Predictions of a model fitted to DFT for materials that may not exist (not first-principles results):

In0.5Ga0.5As0.625Sb0.375/AlAsSb (Sb fraction 0.8125) heterostructure (substrate: GaSb(001)) by ML-HSE06 + SOC (remark: this method failed a lab check) -> valence band offset (In0.5Ga0.5As0.625Sb0.375 relative to AlAs0.1875Sb0.8125) 0.25 eV
In0.5Al0.5As0.9375Sb0.0625/ZnSeTe (Te fraction 0.6875) heterostructure (substrate: ZnSe0.3125Te0.6875(110)) by ML-HSE06 + SOC (remark: this method failed a lab check) -> valence band offset (In0.5Al0.5As0.9375Sb0.0625 relative to ZnSe0.3125Te0.6875) 0.12 eV
AlGaN (Al fraction 0.75)/In0.25Al0.125Ga0.625N heterostructure (substrate: GaN(0001)) by ML-HSE06 + SOC (remark: this method failed a lab check) -> valence band offset (Al0.75Ga0.25N relative to In0.25Al0.125Ga0.625N) -0.61 eV
CdMgSe (Cd fraction 0.75)/AlSb heterostructure (substrate: GaSb(001)) by ML-HSE06 + SOC (remark: this method failed a lab check) -> valence band offset (Cd0.75Mg0.25Se relative to AlSb) -1.39 eV
InGaAs (In fraction 0.5)/AlAs heterostructure (substrate: In0.3125Al0.6875As0.75P0.25(001)) by ML-HSE06 + SOC (remark: this method failed a lab check) -> valence band offset (In0.5Ga0.5As relative to AlAs) 0.62 eV
Ge/SiGe (Ge fraction 0.71875) heterostructure (substrate: Ge(110)) by ML-HSE06 + SOC (remark: this method failed a lab check) -> valence band offset (Ge relative to Si0.28125Ge0.71875) 0.19 eV
In0.5Al0.5As0.75P0.25/In0.4375Al0.125Ga0.4375As on InP(001) by ML-HSE06 + SOC (remark: this method failed a lab check) -> valence band offset (In0.5Al0.5As0.75P0.25 relative to In0.4375Al0.125Ga0.4375As) -0.29 eV
In0.4375Ga0.5625As/In0.1875Al0.75Ga0.0625P on Ge(110) by ML-HSE06 + SOC (remark: this method failed a lab check) -> valence band offset (In0.4375Ga0.5625As relative to In0.1875Al0.75Ga0.0625P) 1.03 eV
In0.0625Al0.75Ga0.1875N/AlGaN (Al fraction 0.375) heterostructure (substrate: GaN(10−10)) by ML-HSE06 + SOC (remark: this method failed a lab check) -> valence band offset (In0.0625Al0.75Ga0.1875N relative to Al0.375Ga0.625N) -0.19 eV
Al0.875Ga0.125As0.875P0.125/InAlAs (In fraction 0.375) heterostructure (substrate: InP(001)) by ML-HSE06 + SOC (remark: this method failed a lab check) -> valence band offset (Al0.875Ga0.125As0.875P0.125 relative to In0.375Al0.625As) -0.04 eV
AlAsSb (Sb fraction 0.1875)/InAlP (In fraction 0.75) heterostructure (substrate: GaAs0.4375Sb0.5625(110)) by ML-HSE06 + SOC (remark: this method failed a lab check) -> valence band offset (AlAs0.8125Sb0.1875 relative to In0.75Al0.25P) 0.32 eV
GaAs/In0.5Al0.1875Ga0.3125As heterostructure (substrate: In0.3125Ga0.6875Sb(001)) by ML-HSE06 + SOC (remark: this method failed a lab check) -> valence band offset (GaAs relative to In0.5Al0.1875Ga0.3125As) 0.26 eV
In0.0625Ga0.9375As0.5Sb0.5/InGaAs (In fraction 0.1875) heterostructure (substrate: InP0.9375Sb0.0625(110)) by ML-HSE06 + SOC (remark: this method failed a lab check) -> valence band offset (In0.0625Ga0.9375As0.5Sb0.5 relative to In0.1875Ga0.8125As) 0.27 eV
GaP/AlPSb (Sb fraction 0.125) heterostructure (substrate: GaAs(001)) by ML-HSE06 + SOC (remark: this method failed a lab check) -> valence band offset (GaP relative to AlP0.875Sb0.125) 0.26 eV
In0.9375Al0.0625As0.875Sb0.125/Cd0.6875Mg0.3125Se0.9375Te0.0625 on ZnTe(001) by ML-HSE06 + SOC (remark: this method failed a lab check) -> valence band offset (In0.9375Al0.0625As0.875Sb0.125 relative to Cd0.6875Mg0.3125Se0.9375Te0.0625) 1.05 eV
InGaAs (In fraction 0.75)/GaAs heterostructure (substrate: GaAs(001)) by ML-HSE06 + SOC (remark: this method failed a lab check) -> valence band offset (In0.75Ga0.25As relative to GaAs) 0.27 eV
AlAsSb (Sb fraction 0.8125)/MgSSe (Se fraction 0.6875) heterostructure (substrate: InSb(001)) by ML-HSE06 + SOC (remark: this method failed a lab check) -> valence band offset (AlAs0.1875Sb0.8125 relative to MgS0.3125Se0.6875) 1.84 eV
ZnS0.1875Te0.8125/AlAs0.4375P0.5625 on GaAs(110) by ML-HSE06 + SOC (remark: this method failed a lab check) -> valence band offset (ZnS0.1875Te0.8125 relative to AlAs0.4375P0.5625) 0.77 eV
InGaAs (In fraction 0.875)/In0.3125Ga0.6875As0.875P0.125 heterostructure (substrate: InP(001)) by ML-HSE06 + SOC (remark: this method failed a lab check) -> valence band offset (In0.875Ga0.125As relative to In0.3125Ga0.6875As0.875P0.125) 0.06 eV
In0.8125Ga0.1875As0.8125Sb0.1875/In0.5Al0.0625Ga0.4375Sb heterostructure (substrate: GaSb(001)) by ML-HSE06 + SOC (remark: this method failed a lab check) -> valence band offset (In0.8125Ga0.1875As0.8125Sb0.1875 relative to In0.5Al0.0625Ga0.4375Sb) -0.54 eV
GaP/SiGe (Ge fraction 0.9375) heterostructure (substrate: GaAs(110)) by ML-HSE06 + SOC (remark: this method failed a lab check) -> valence band offset (GaP relative to Si0.0625Ge0.9375) -0.88 eV
InAs/InGaSb (In fraction 0.3125) heterostructure (substrate: InAs0.4375P0.5625(001)) by ML-HSE06 + SOC (remark: this method failed a lab check) -> valence band offset (InAs relative to In0.3125Ga0.6875Sb) -0.79 eV
AlAsP (P fraction 0.3125)/InP heterostructure (substrate: GaAs(001)) by ML-HSE06 + SOC (remark: this method failed a lab check) -> valence band offset (AlAs0.6875P0.3125 relative to InP) -0.35 eV
In0.25Al0.125Ga0.625As/ZnCdSe (Zn fraction 0.5625) heterostructure (substrate: InP(001)) by ML-HSE06 + SOC (remark: this method failed a lab check) -> valence band offset (In0.25Al0.125Ga0.625As relative to Zn0.5625Cd0.4375Se) 0.85 eV
GaAs0.4375Sb0.5625/Al0.6875Ga0.3125As on InP(110) by ML-HSE06 + SOC (remark: this method failed a lab check) -> valence band offset (GaAs0.4375Sb0.5625 relative to Al0.6875Ga0.3125As) 0.72 eV
AlAsP (P fraction 0.25)/In0.6875Ga0.3125As0.1875P0.8125 heterostructure (substrate: InP(001)) by ML-HSE06 + SOC (remark: this method failed a lab check) -> valence band offset (AlAs0.75P0.25 relative to In0.6875Ga0.3125As0.1875P0.8125) -0.15 eV
AlAsSb (Sb fraction 0.375)/In0.4375Al0.4375Ga0.125As heterostructure (substrate: InP(001)) by ML-HSE06 + SOC (remark: this method failed a lab check) -> valence band offset (AlAs0.625Sb0.375 relative to In0.4375Al0.4375Ga0.125As) 0.15 eV
InGaSb (In fraction 0.25)/AlAsSb (Sb fraction 0.875) heterostructure (substrate: Al0.5625Ga0.4375Sb(001)) by ML-HSE06 + SOC (remark: this method failed a lab check) -> valence band offset (In0.25Ga0.75Sb relative to AlAs0.125Sb0.875) 0.56 eV
GaAs0.9375P0.0625/In0.375Ga0.625As0.6875Sb0.3125 on InP(001) by ML-HSE06 + SOC (remark: this method failed a lab check) -> valence band offset (GaAs0.9375P0.0625 relative to In0.375Ga0.625As0.6875Sb0.3125) -0.21 eV
In0.25Ga0.75As/Hg0.125Mg0.875S on Ge(110) by ML-HSE06 + SOC (remark: this method failed a lab check) -> valence band offset (In0.25Ga0.75As relative to Hg0.125Mg0.875S) 2.22 eV
InP/InAlAs (In fraction 0.8125) heterostructure (substrate: GaSb(110)) by ML-HSE06 + SOC (remark: this method failed a lab check) -> valence band offset (InP relative to In0.8125Al0.1875As) -0.22 eV
AlGaAs (Al fraction 0.25)/InAlAs (In fraction 0.75) heterostructure (substrate: GaAs(001)) by ML-HSE06 + SOC (remark: this method failed a lab check) -> valence band offset (Al0.25Ga0.75As relative to In0.75Al0.25As) -0.27 eV